| formula | space group | theory | formation energy [eV per atom] |
|---|---|---|---|
| Li2ZrF6 | P21/c | ML-r²SCAN | -3.67 |
| tetragonal CoGdC | No. 131 | ML-GGA-PBEsol | -0.32 |
| orthorhombic MgCa2AsP | No. 36 | ML-HSE | -1.20 |
| monoclinic Mn3Tl2Br8 | No. 12 | ML-r2SCAN+rVV10 | -1.12 |
| monoclinic AlGaScFeN4 | No. 4 | ML-HSE06+D3 | -1.02 |
| orthorhombic Np3O7F | No. 65 | ML-r²SCAN | -3.34 |
| triclinic Al3YTe6 | No. 2 | ML-r²SCAN | -0.80 |
| AgInSbSe4 | Imma | ML-r2SCAN+rVV10 | -0.35 |